Estimated by a model fitted to DFT

{"compound": "P63/mmc VP(10-10) on R-3m RbTbSe2(10-14)", "method": "ML-estimated r2SCAN+rVV10", "remark": "this method failed a lab check: work of separation", "work of separation [J/m²]": 0.44}
{"compound": "Sb2Se3 (100) covered by KMgF3 (100)", "method": "ML-estimated r2SCAN+rVV10", "work of separation [J/m²]": 0.24}